{"formula": "GePtS2Se", "sg": "C2/m", "case": "calculated at 300 K", "xc": "ML-r²SCAN+rVV10", "isochoric heat capacity [MJ/(m³ K)]": 1.66}